Machine-learning estimates, not calculations

surrogate HSE06 gives an interstitial K atom next to substitutional As on the O site in monoclinic HfO2 an energy released by the reaction As_O(+5) + K_i(+1) → As_O–K_i(+6) of -0.71 eV.